crystal  symmetry  system  theory  remark  ionization energy [eV]
HfNbN3  Pnma  (100) surface  ML-r2SCAN meta-GGA  -  5.81
MgTiO3  Pbca  (210) surface  ML-r2SCAN+U  -  7.27
Rb2MoCl5  C2/c  (31-3) surface  ML-r2SCAN+U  -  5.71
(100)-oriented LaCoB5O10 surface  P2_1/c  -  ML-r2SCAN+U+rVV10  -  6.00
MgCuP  Pnma  (101) surface  ML-r2SCAN meta-GGA  -  3.15
(20-3)-oriented Li2Pb3ThTe6 surface  C2/m  -  ML-r2SCAN+rVV10  -  4.96
Cu2ZnBSe3Br  Pmn21  (120) surface  ML-r2SCAN meta-GGA  -  5.09
(001)-oriented CsSb2Cl7 surface  Pnma  -  ML-r2SCAN meta-GGA  -  7.11
(010)-oriented BiAsO3 surface  P2_1/c  -  ML-r2SCAN+rVV10  -  5.72
(100)-oriented NdTlAl2O6 surface  Imm2  -  ML-r2SCAN+rVV10  4f levels left out  6.46
(001)-oriented TlNa3S4 surface  P2_1/m  -  ML-r2SCAN+rVV10  -  4.17
Li2ZrN2  P-3m1  (0001) surface  ML-r2SCAN meta-GGA  -  2.35
(110)-oriented HgIn2PbTe4 surface  I-42m  -  ML-r2SCAN meta-GGA  -  4.97
(110)-oriented Zn11BeW12O48 surface  C2  -  ML-r2SCAN meta-GGA  -  8.00
(10-14)-oriented BaSn(BO3)2 surface  R-3  -  ML-r2SCAN meta-GGA  -  6.15
(0001)-oriented Sc2SiI2 surface  R-3m  -  ML-r2SCAN+D4  -  4.59
(310)-oriented ScAl7N8 surface  I-4  -  ML-r2SCAN+rVV10  -  5.06
BaCuPt2O6  P63/mcm  (0001) surface  ML-r2SCAN meta-GGA  -  2.12
(001)-oriented Li2Ba4SbAsO2 surface  P4/mmm  -  ML-r2SCAN+rVV10  -  2.33
(110)-oriented Li4CaZn3N4 surface  P-43m  -  ML-r2SCAN meta-GGA  -  3.38
SbGeSe2S  P-1  (010) surface  ML-r2SCAN+rVV10  -  5.61
(02-21)-oriented Ba2PaAmO6 surface  R-3m  -  ML-r2SCAN+rVV10  -  2.79
(0001)-oriented SrSnSeO6 surface  P312  -  ML-r2SCAN meta-GGA  -  4.57
BaPb3S4  Cmmm  (131) surface  ML-r2SCAN meta-GGA  -  4.35